Pb(001) on TaC(001) (rock salt type) by ML-r²SCAN+rVV10 (remark: this method failed a lab check) -> work of separation 0.95 J/m²
stack with a mixed oxide of ytterbium (75%) and protactinium (25%) between amorphous SiO2 and amorphous HfO2 by ML-r2SCAN meta-GGA (remark: a learned potential made the glass; this method failed a lab check; the HfO2 is largely crystalline) -> threshold shift -0.156 V
Lu2Hf7Mo2PbO22 (P-1) by ML-r2SCAN meta-GGA -> static dielectric constant 25.5
In2AlGe (R-3m) by ML-r2SCAN meta-GGA -> formation energy 0.12 eV per atom
Cr3W2O10 (P42nm) by ML-r²SCAN+U -> estimated band gap 1.22 eV
Pm-3m LaCd(100) on P4/nmm BiOBr(001) by ML-r²SCAN+rVV10 with HSE06 band edges (remark: this method failed a lab check) -> electron barrier -0.42 eV
CuAu(101) on Zr-terminated Zr2SnC(0001) (211 MAX type) by ML-r²SCAN+rVV10 (remark: this method failed a lab check) -> work of separation 3.95 J/m²
Ba2Nb2O5 (P4/mmm) by ML-r2SCAN meta-GGA -> estimated band gap 0.00 eV
Bi-II, isolated Te solute atom by ML-r²SCAN+rVV10 -> heat of solution from its element -0.19 eV
Sr5Bi2OS (P4/mmm) by ML-r²SCAN+rVV10 -> hole mass 0.316 m_e
Ge/ZnTe0.1875Se0.8125 heterojunction on a (001) Si0.375Ge0.625 substrate by ML-HSE06 + spin-orbit coupling (remark: this method failed a lab check) -> electron barrier from the first layer into the second 0.05 eV
Ag2WTe4 (I-42m), (001) facet by ML-r2SCAN meta-GGA -> ionization potential 4.97 eV
V2Zn3Ru (Cmmm) by ML-r2SCAN meta-GGA -> estimated band gap 0.00 eV
Tb2OsB6 (C2/m) by ML-r2SCAN meta-GGA -> plasma frequency 2.09 eV
amorphous La54Ba35Bi11 oxide by ML-r²SCAN with HSE06's shift (remark: a learned potential made the glass; this method failed a lab check) -> estimated Tauc gap 3.56 eV
In0.625Ga0.375As0.6875P0.3125/InP0.8125As0.1875 heterojunction on a (001) InP substrate by ML-HSE06 + spin-orbit coupling (remark: this method failed a lab check) -> hole barrier from the first layer into the second 0.22 eV